Estimated by a model fitted to DFT

ML-estimated r²SCAN+rVV10 predicts that a cubic Ta(111)/hexagonal YSi₂(101̄0) junction has a work of separation of 4.06 J/m².
ML-estimated r²SCAN+rVV10 predicts that a cubic ZnGa₂O₄(100)/cubic SnF₃(100) junction has a work of separation of 1.47 J/m².
ML-estimated r²SCAN+rVV10 predicts that a tetragonal YSi₂(001)/orthorhombic YCrO₃(001) junction (remark: this method failed a lab check: work of separation) has a work of separation of 1.37 J/m².
ML-estimated r²SCAN+rVV10 gives a hexagonal YB₂(112̄0)/cubic HgF₂(100) junction (remark: this method failed a lab check: work of separation) a work of separation of 4.17 J/m².
ML-estimated r²SCAN+rVV10 gives a cubic Ag₂O(110)/cubic ZnSe(110) junction a work of separation of 1.13 J/m².
ML-estimated r²SCAN+rVV10 predicts that an orthorhombic PdSe₂(001)/trigonal BaZnO₂(011̄2) junction has a work of separation of 0.79 J/m².
ML-estimated r²SCAN+rVV10 gives a tetragonal BaMoO₄(001)/tetragonal Cu₂HgGeS₄(001) junction a work of separation of 0.55 J/m².
ML-estimated r²SCAN+rVV10 gives Zn(0001) on PtSi(111) (MnP structure) (remark: this method has passed no lab check, and failed one on pairs that react) a work of separation of 1.78 J/m².
ML-estimated r²SCAN+rVV10 predicts that a cubic Ag(111)/cubic Rh₂P(100) junction has a work of separation of 2.9 J/m².
ML-estimated r²SCAN+rVV10 gives Pm-3m BaMoO3(100) on Fm-3m KF(100) (remark: this method failed a lab check: work of separation) a work of separation of 1.02 J/m².
ML-estimated r²SCAN+rVV10 gives an orthorhombic RuB₂(110)/orthorhombic ZrSi(010) junction a work of separation of 3.41 J/m².
ML-estimated r²SCAN+rVV10 gives a tetragonal Y₂BiO₂(103)/cubic ZnSe(110) junction (remark: this method failed a lab check: work of separation) a work of separation of 0.64 J/m².